Estimated by a model fitted to DFT

crystal & functional & remark & W$_{sep}$ [J m⁻²] \\
\hline
hexagonal MnSb (10-11) on top of orthorhombic InS (010) & ML-estimated r2SCAN+rVV10 & this method failed a lab check: work of separation & 1.4 \\
hexagonal Ni$_3$N (0001) on top of hexagonal Sc$_5$Ge$_3$ (0001) & ML-estimated r2SCAN+rVV10 & - & 3.9 \\
tetragonal Pr$_2$O$_2$Te (101) on top of tetragonal BaS$_3$ (100) & ML-estimated r2SCAN+rVV10 & - & 0.9 \\
Pm-3m ScRh3(111) on I4/mmm In(101) & ML-estimated r2SCAN+rVV10 & - & 2.9 \\
hexagonal Ta$_2$AlC (0001) on top of tetragonal ZrS (001) & ML-estimated r2SCAN+rVV10 & - & 2.7 \\
monoclinic Sr$_2$Ru$_3$O$_{10}$ (10-1) on top of tetragonal PbTiO$_3$ (100) & ML-estimated r2SCAN+rVV10 & this method failed a lab check: work of separation & 1.8 \\
orthorhombic Pt$_2$Ge$_3$ (100) on top of orthorhombic W$_2$C (101) & ML-estimated r2SCAN+rVV10 & - & 4.1 \\
tetragonal SeO$_2$ (100) on top of rhombohedral Fe$_2$O$_3$ (0001) & ML-estimated r2SCAN+rVV10 & - & 0.6 \\
cubic GaSb (110) on top of tetragonal HfO$_2$ (001) & ML-estimated r2SCAN+rVV10 & - & 0.3 \\
cubic TiC (100) on top of orthorhombic LaAsTe (100) & ML-estimated r2SCAN+rVV10 & this method failed a lab check: work of separation & 0.7 \\
hexagonal La$_{10}$Si$_8$O$_3$ (10-10) on top of cubic Xe (110) & ML-estimated r2SCAN+rVV10 & this method failed a lab check: work of separation & 0.2 \\
Pm-3m PrHg(110) on Im-3m W(111) & ML-estimated r2SCAN+rVV10 & - & 3 \\
orthorhombic PrScO$_3$ (100) on top of orthorhombic CaZrO$_3$ (100) & ML-estimated r2SCAN+rVV10 & - & 3 \\
cubic Ag (111) on top of tetragonal BaAu$_2$O$_4$ (110) & ML-estimated r2SCAN+rVV10 & this method failed a lab check: work of separation & 1.5 \\
I4/mcm BaTe2(101) on P-3m1 Pd3P2S8(0001) & ML-estimated r2SCAN+rVV10 & - & 0.4 \\
Mg (0001) on top of C-terminated WC (0001) (tungsten carbide structure) & ML-estimated r2SCAN+rVV10 & this method has passed no lab check, and failed one on pairs that react & 4.4 \\